This document contains no calculations or measurements, only machine-learned estimates of what each named method would give. Some random noise has been added.

The relaxed adhesion energy (work per area to split the interface, minimized over which surface keeps the impurity) obtained with surrogate r2SCAN+rVV10 for an overlayer of La (111) on B-terminated CuAl2-type Ta2B (001) with oxygen at 5.2 atoms per nm² at the buried interface (remark: this method has passed no lab check, and failed one on pairs that react) is 2.2 J/m^2.
If you need the work of separation after relaxation for the Tl (0001)/FeSi-type CoSi (001) interface after the addition of 2.1 boron atoms per square nanometre (remark: this method has passed no lab check, and failed one on pairs that react), surrogate r2SCAN+rVV10 gives about 1.5 J/m^2.
The predicted work of adhesion (energy per area to part the interface into relaxed surfaces, leaving the impurity where the energy is lower) for Cr (110) on sinoite-type Si2N2O (010) with chromium at 3.5 atoms per nm² trapped beneath the film (remark: not checked against measurements), using surrogate r2SCAN, is 2.7 J/m^2.
For the Li_i–As_F pair in fluorite calcium fluoride, the Eb (neutral defects, isolated defects minus complex) at the surrogate HSE06 level of theory is 4.3 eV.
For reference, the surrogate HSE06 Eb for neutral pair from neutral constituents (positive = bound) for a defect pair of a substitutional S impurity at the O site and a substitutional P impurity at the O site (S_O–P_O) in tetragonal tin(II) oxide is 0.3 eV.
